Estimates, from a fitted model

Columns: ML-estimated band gap [electron volts]; ML-estimated volume per atom [Å³ per atom]
AlGaSe3 2.65 25
scandium silver sulfide (ScAgS2) 2.07 19.9
NaZn2BCl2O3 6.17 18.7
Ca9Zn3H2Pt3O19 2.73 11.9
lanthanum gadolinium iron sulfide (La0.3Gd1.7FeS4) 1.18 21
K0.75Rb0.25SbF6 (space group R-3) 6.54 16.3
SnH3.8I0.2 4.70 15.8
C4H19Cs19Cd7N4O19 3.02 19.1
yttrium copper silver telluride (YCu2.96Ag0.04Te3) 0.38 23
Sb4I0.2Br1.8O5 2.66 21
Br2MoO 1.45 23
B1.8Bi0.2NiO4 3.68 9.0
Ag3Fe(CN)6 4.07 16.8
cobalt gallium selenide (CoGa2Se4) 1.86 23
Si0.8Sb0.2 (space group Fd-3m, no. 227) 0.68 22
Mg2Sb2O7 (space group Imma) 4.53 11.0
NaCl0.9Br0.1 7.91 23
ZnIn2S3.6Se0.4 (space group R3m, no. 160) 2.61 23
TeIO 1.93 27
AgBiSe1.6S0.2Te0.06O0.14 0.61 24
Cs3AsCr3O13 2.20 19.0
lanthanum lutetium magnesium sulfide (LaLuMgS4) 2.72 23
AlV(SeO4)2 2.80 12.7
Ho2Hf3Mo2O15 3.17 12.2